Estimates from a network trained on simulations for known or invented materials.

Within ML-DFT-r2SCAN, monoclinic Au₂TeO₆ (#14) is found to have a mean electron mass of 1.2 electron masses.
Within ML-DFT-r2SCAN, orthorhombic La₄Cd₇Sb₄PbO₂₄ (#22) is found to have a mean electron mass of 0.4 electron masses.
Within ML-r2SCAN+rVV10, CuPdCl4 (P-1) is found to have a mean electron mass of 5 electron masses.
rhombohedral CuPBr (#166) was studied in ML-r2SCAN+rVV10, where its mean electron mass equals 0.4 electron masses.
triclinic Sn₄H₁₀SrN₈O₆ (#2) was studied in ML-r2SCAN+rVV10, where its mean electron mass equals 0.5 electron masses.
Within ML-DFT-r2SCAN, Ba12Ca2Al6Tl4O25 (P21/c) is found to have a mean electron mass of 1.2 electron masses.
Within ML-r2SCAN+rVV10, orthorhombic YH₈C₈ClO₈ (#64) is found to have a mean electron mass of 4 electron masses.
Within ML-DFT-r2SCAN, Fr2Ta3NiO8F7 (P-1) is found to have a mean electron mass of 11 electron masses.
Within ML-r2SCAN+rVV10, triclinic VC₈H₁₂S₄ (#2) is found to have a mean electron mass of 9 electron masses.
SrZnO2 (Pna21) was studied in ML-DFT-r2SCAN, where its mean electron mass equals 0.4 electron masses.
Within ML-DFT-r2SCAN, monoclinic Li₂MnH₉ (#8) is found to have a mean electron mass of 2.4 electron masses.
Within ML-r2SCAN+U, Tl3Fe3Co4C3O18 (P-1) is found to have a mean electron mass of 6 electron masses.
Within ML-r2SCAN+U, triclinic K₂FeAu₂O₈·2H₂O (#2) is found to have a mean electron mass of 5 electron masses.
C8H7BrFNO (Cc) was studied in ML-r2SCAN+rVV10, where its mean electron mass equals 5 electron masses.
Within ML-r2SCAN+rVV10, monoclinic NpO₂F (#11) is found to have a mean electron mass of 8 electron masses.
Within ML-r2SCAN+U, rhombohedral K₄MnTiO₆ (#148) is found to have a mean electron mass of 10 electron masses.
Within ML-DFT-r2SCAN, CaAg2F8 (I422) is found to have a mean electron mass of 3 electron masses.
monoclinic TlMnF₄·H₂O (#15) was studied in ML-r2SCAN+U, where its mean electron mass equals 7 electron masses.
monoclinic C₁₂H₁₇PS₃ (#4) was studied in ML-r2SCAN+rVV10, where its mean electron mass equals 5 electron masses.
orthorhombic Sb₂AsSeO₇ (#39) was studied in ML-r2SCAN+rVV10, where its mean electron mass equals 2.0 electron masses.
orthorhombic Na₂CaSiO₄ (#29) was studied in ML-DFT-r2SCAN, where its mean electron mass equals 0.5 electron masses.
Within ML-r2SCAN+U, tetragonal PbVF₅ (#87) is found to have a mean electron mass of 15 electron masses.
Within ML-DFT-r2SCAN, tetragonal K₂NbOF₅ (#107) is found to have a mean electron mass of 15 electron masses.
cubic Ge₃(NH₃)₁₂NiSe₄ (#217) was studied in ML-r2SCAN+rVV10, where its mean electron mass equals 0.8 electron masses.
Within ML-DFT-r2SCAN, monoclinic Li₂RbGaO₃ (#12) is found to have a mean electron mass of 0.4 electron masses.
Within ML-r2SCAN+rVV10, orthorhombic Ba₂PrGaSe₅ (#36) is found to have a mean electron mass of 0.3 electron masses.
Within ML-r2SCAN+rVV10, monoclinic Nb₂₁Ni₃I₅₂F₄ (#14) is found to have a mean electron mass of 11 electron masses.
orthorhombic Cs₃KF₄ (#65) was studied in ML-DFT-r2SCAN, where its mean electron mass equals 0.5 electron masses.
triclinic C₁₆H₃₂N₈O₄PtS₄ (#2) was studied in ML-r2SCAN+rVV10, where its mean electron mass equals 8 electron masses.
orthorhombic Mn₂(HTaO₃)F₂ (#62) was studied in ML-r2SCAN+U, where its mean electron mass equals 4 electron masses.
triclinic S₁₅H₁₂FSi₃O₂ (#2) was studied in ML-r2SCAN+rVV10, where its mean electron mass equals 6 electron masses.
Within ML-DFT-r2SCAN, Ca2TaN8 (Ama2) is found to have a mean electron mass of 1.9 electron masses.